Learned estimates of DFT results for materials that may not exist (not simulated directly).

With ML-r²SCAN+rVV10, we obtain for cubic HfO₂ (110) with a RbYS₂ (10-14) overlayer (remark: this method failed a lab check) an interfacial work of separation of 1.09 J m⁻².